SrInAlGe₂ (P3m1) by ML-DFT-r2SCAN -> universal anisotropy index 0.34
F12H36AgTlI12N4 (P-1) by ML-r²SCAN+rVV10 -> universal anisotropy index 1.01